These calculated values have been blurred a little, so none is exact.

The metastable (3-/4-) CTL below the CBM obtained with approximate hybrid DFT (HSE06) for P on Si's site next to interstitial H in β-Si3N4 (P63/m) (remark: some electrons of P_Si–H_i(-4) may be the host's own; P_Si–H_i(-4) may not be converged) is 0.52 eV.
[approximate hybrid DFT (HSE06)] The metastable (-/2-) CTL below the CBM for a Li interstitial adjacent to O-site N (Li_i–N_O) in monoclinic HfO2 (remark: some electrons of N_O–Li_i(-2) may be the host's own) is 0.05 eV.
This section concerns Te-site P adjacent to Cd-site Ag (P_Te–Ag_Cd) in zinc-blende CdTe (remark: the host may rearrange around Ag_Cd–P_Te(0); a lower state of Ag_Cd–P_Te(+1) may be missing), whose metastable (+/0) CTL below the CBM in approximate hybrid DFT (HSE06) is about 1.54 eV.
Method: approximate hybrid DFT (HSE06); property: metastable (2-/3-) CTL below the CBM; structure: a H interstitial adjacent to Hf-site Mg (H_i–Mg_Hf) in ZrHfO4 (#7, ordered alloy phase); value: 2.5 eV.
Estimated metastable (2+/+) CTL below the CBM for N on O's site next to N on O's site in wurtzite ZnO (P63mc) (approximate hybrid DFT (HSE06)): about 1.15 eV.
When Zr on Si's site next to interstitial K in alpha-quartz SiO2 (P3221) (remark: the host may rearrange around Zr_Si–K_i(-1); Zr_Si–K_i(-1) may not be converged) is treated with approximate hybrid DFT (HSE06), the metastable (0/-) CTL below the CBM is about 1.50 eV.
Question: For N on O's site next to a vacancy of O in monoclinic HfO2 (P21/c), what is the metastable (2+/+) CTL below the CBM in approximate hybrid DFT (HSE06)? Answer: about 4.70 eV.
For reference, the approximate hybrid DFT (HSE06) metastable (4+/3+) CTL below the CBM for Ga-site Li adjacent to N-site C (Li_Ga–C_N) in wurtzite GaN (remark: C_N–Li_Ga(+3) can rearrange into a lower defect; C_N–Li_Ga can rearrange into a lower defect) is about 3.07 eV.
The approximate hybrid DFT (HSE06) number for the metastable (3-/4-) CTL below the CBM of F on O's site next to Ge on La's site in hexagonal La2O3 (P-3m1) is about 1.4 eV.
Applied to Hf-site Ta adjacent to Hf-site Si (Ta_Hf–Si_Hf) in ZrHfO4 (#7, ordered alloy phase), approximate hybrid DFT (HSE06) gives the metastable (+/0) CTL below the CBM as about 0.35 eV.
In the approximate hybrid DFT (HSE06) description of a H interstitial adjacent to Y-site Si (H_i–Si_Y) in cubic Y2O3 (remark: Si_Y–H_i(-2) has rearranged away from the named sites), the metastable (-/2-) CTL below the CBM is about 0.8 eV.
